ML estimates for real and hypothetical materials (not first-principles results):

ML-r2SCAN run on Sr7In2Ga4O16 [Aem2], (100) surface finished: VBM depth below vacuum = 4.89 eV
ML-r2SCAN+rVV10 with HSE06 band edges run on cubic Co2MnSi(110) on top of trigonal Pr2O2S(0001), lattice match 3 (remark: this method failed a lab check; 4f levels left out) finished: Schottky barrier to the conduction band = 1.34 eV
ML-r2SCAN run on Hg4PoTe3 [P3121] finished: clamped-ion permittivity ε_∞ computed with the r2SCAN functional = 16.4
ML-r2SCAN run on GaZr2Si [Amm2], (100)-oriented surface finished: workfunction = 3.37 eV
an ML model of the study of adsorption in HSE06 (starting from r2SCAN+rVV10's structures) run on SnGeO4 [I41/a], (001)-oriented surface finished: ΔE_ads(CO) at the HSE06 level = -0.43 eV
ML-r2SCAN run on InY3S6 [Cmc21] finished: isotopically pure average lattice thermal conductivity at 300 K (r2SCAN, BTE) = 2.78 W/m·K
ML-r2SCAN with HSE06 band edges run on RhSbAs [P21/c], V_Rh, Δμ at the growth limit of lowest defect ΔH_f (remark: further charges may be stable) finished: formation energy for E_F in the middle of the band gap = 3.00 eV
ML-r2SCAN+rVV10 run on Pnma ThSe2(001) on F-43m SiGe(110) (remark: this method failed a lab check) finished: work of separation = 1.13 J/m^2